Within ML-r2SCAN meta-GGA, glassy Fe$_{61}$Hf$_{19}$B$_{20}$ (remark: a learned potential made the glass) is found to have a formation energy of -0.1 eV/atom.
Within ML-r2SCAN+rVV10, amorphous Ti90H10 at 2.167 g/cm³ (remark: a learned potential made the glass) is found to have a formation energy of 0.1 eV/atom.